1. Al₈Te₇Se₄S (space group P4̄2m): ML-r2SCAN and r2SCAN+rVV10 electronic part of the relative permittivity (ε_el) 6.12
2. Ca2Nb15O32 (space group R-3), (0001) surface: ML-r²SCAN r2SCAN-calculated fluorine adsorption energy ΔE_F -2.30 eV
3. C₄H₇ON(021̄) surface (space group P1̄): ML-r²SCAN valence band maximum below the vacuum level 5.82 eV
4. amorphous Al64Y24Ca12 oxynitride with 10% N: ML-r2SCAN+rVV10 (remark: a learned potential made the glass) Young's modulus 123 GPa
5. β-Al₁.₂₅In₀.₂₅Ga₀.₅O₃/β-Al₀.₇₅In₀.₅Ga₀.₇₅O₃ heterostructure, pseudomorphic on β-Ga₂O₃(2̄01): an ML model of a dielectric-dependent hybrid + spin-orbit coupling (remark: this method failed a lab check) CBO (β-Al₀.₇₅In₀.₅Ga₀.₇₅O₃ relative to β-Al₁.₂₅In₀.₂₅Ga₀.₅O₃) -0.56 eV
6. amorphous Si49Al41Zr10 oxynitride with 69% N: ML-r2SCAN with HSE06's shift (remark: a learned potential made the glass; this method failed a lab check) estimated optical band gap E_g from the Tauc plot 3.76 eV
7. Sc₂TaN₃ (space group P6₃/mmc): ML-r²SCAN modulus of elasticity in shear 201 GPa
8. La₂TiCuAs₂O₂ (space group P4̄m2): ML-PBEsol estimated band gap E_g 0.00 eV
9. Sr₂Cu₃O₅(101) surface (space group Immm): ML-r²SCAN surface energy 1.06 J/m2
10. Fm-3m Ag(111) on I41/amd YSi2(001), fit 2: ML-r2SCAN+rVV10 (remark: this method failed a lab check) work of interfacial separation 1.90 J/m2
11. CuAl₃As₂Se₂ (space group P4̄m2), neutral selenium vacancy defect (VSe), Se-rich chemical potentials: ML-r²SCAN defect formation enthalpy ΔH_f 3.59 eV
12. Mo₃BN₅(101̄0) surface (space group P6₃/mmc): ML-r²SCAN surface energy 2.48 J/m2
13. La₁₂Sn₂Os₃RuPt₉ (space group C2/m): ML-r²SCAN heat of formation -0.90 eV/atom
14. C₇H₆N₄S₃ (space group P2₁): ML-r2SCAN+rVV10 modulus of elasticity in shear 5.9 GPa
15. WSO₆(010) surface (space group P2₁/c): ML-r²SCAN valence band maximum below the vacuum level 9.05 eV
16. MgZrSiOxNy glass (Mg:Zr:Si = 43:35:22, O:N = 72:28): ML-r2SCAN+rVV10 (remark: a learned potential made the glass) energy of formation -2.66 eV/atom